Estimates for ideal, clean interfaces

We ran estimated r2SCAN+rVV10 on C49 zirconium disilicide (010) on a rhombohedral gallium oxide (0001) substrate (remark: this method failed a lab check: work of separation) and found that its work of separation is 2.11 J/m².

We ran estimated r2SCAN+rVV10 on fcc copper(100) on a cubic TbHg(111) substrate and found that its work of separation is 2.45 J/m².

We ran estimated r2SCAN+rVV10 on hexagonal Pt₂Si₃(0001) on a rhombohedral Bi₄Se₃(0001) substrate and found that its work of separation is 1.05 J/m².

When CaF2-type nickel disilicide (110) on an orthorhombic gadolinium aluminate (001) substrate is calculated with estimated r2SCAN+rVV10 (remark: this method failed a lab check: work of separation), the work of separation is 1.2 J/m².

When tetragonal PdHg(110) on a cubic LaZn(110) substrate is calculated with estimated r2SCAN+rVV10, the work of separation is 2.15 J/m².

We ran estimated r2SCAN+rVV10 on Cmcm SrSn(111) on I4/mmm WSi2(001) and found that its work of separation is 1.73 J/m².

We ran estimated r2SCAN+rVV10 on orthorhombic bismuth metasilicate (100) on a tetragonal copper zinc germanium sulfide (001) substrate and found that its work of separation is 0.63 J/m².

We ran estimated r2SCAN+rVV10 on tetragonal TiAlN₂(001) [rock salt (100)] on an orthorhombic AuSn₄(110) substrate and found that its work of separation is 1.33 J/m².